These calculated values have been blurred a little, so none is exact.

The table lists the approximate r²SCAN unrelaxed work of separation for the crystalline Au₃Ti/amorphous Al₂O₃ interface (remark: a learned potential made the glass) as 1.83 J/m².
Turning to the Ni₃Co/amorphous HfO₂ interface (remark: a learned potential made the glass), the approximate r²SCAN unrelaxed work of separation amounts to 2.3 J/m².
The approximate r²SCAN unrelaxed work of separation for the largely disordered CaPt/amorphous Al₂O₃ interface (remark: a learned potential made the glass) is 3.5 J/m².
As for MoTe₂ monolayer contacted by Ru(101̄0), the unrelaxed work of separation with approximate r²SCAN+rVV10 comes out at about 1.73 J/m².
At the approximate r²SCAN level, the unrelaxed work of separation for largely disordered ReTl on amorphous ZrO2 with 2 O/nm² between them (remark: a learned potential made the glass) is 1.2 J/m².
